# Surrogate-model predictions for known or invented materials (not first-principles results)

La3RhAl3Si2 (space group P-62m)
functional: ML-r2SCAN meta-GGA
volume-normalised absorption cross-section of a small spherical particle in water over 700–1350 nm: 3.3 μm²/μm³

Y6Sb3As2Se (space group C2/m)
functional: ML-r2SCAN+rVV10
volume-normalised absorption cross-section of a small spherical particle in water over 700–1350 nm: 4.4 μm²/μm³

monoclinic PtZnTe4 (space group C2/m, No. 12)
functional: ML-r2SCAN+rVV10
volume-normalised absorption cross-section of a small spherical particle in water over 700–1350 nm: 3.6 μm²/μm³

MgRuSn2 (space group Fm-3m)
functional: ML-r2SCAN meta-GGA
volume-normalised absorption cross-section of a small spherical particle in water over 700–1350 nm: 5.3 μm²/μm³

orthorhombic Sc8Co2Rh5 (space group Amm2, No. 38)
functional: ML-r2SCAN meta-GGA
volume-normalised absorption cross-section of a small spherical particle in water over 700–1350 nm: 5.3 μm²/μm³

monoclinic Ba2CaMg (space group C2/m, No. 12)
functional: ML-r2SCAN meta-GGA
volume-normalised absorption cross-section of a small spherical particle in water over 700–1350 nm: 8.2 μm²/μm³

tetragonal Ti2CuHf9 (space group P4/mmm, No. 123)
functional: ML-r2SCAN meta-GGA
volume-normalised absorption cross-section of a small spherical particle in water over 700–1350 nm: 4.0 μm²/μm³

rhombohedral MgNiTe12Rh3 (space group R3, No. 146)
functional: ML-r2SCAN meta-GGA
volume-normalised absorption cross-section of a small spherical particle in water over 700–1350 nm: 4.0 μm²/μm³

cubic YScAgCo (space group F-43m, No. 216)
functional: ML-r2SCAN meta-GGA
volume-normalised absorption cross-section of a small spherical particle in water over 700–1350 nm: 7.8 μm²/μm³

cubic YIr2Ga2 (space group Im-3m, No. 229)
functional: ML-r2SCAN meta-GGA
volume-normalised absorption cross-section of a small spherical particle in water over 700–1350 nm: 6.8 μm²/μm³

tetragonal ZnIn2Ga15Ni18 (space group I-4, No. 82)
functional: ML-r2SCAN meta-GGA
volume-normalised absorption cross-section of a small spherical particle in water over 700–1350 nm: 6.0 μm²/μm³

orthorhombic TiTc (space group Amm2, No. 38)
functional: ML-r2SCAN meta-GGA
volume-normalised absorption cross-section of a small spherical particle in water over 700–1350 nm: 4.5 μm²/μm³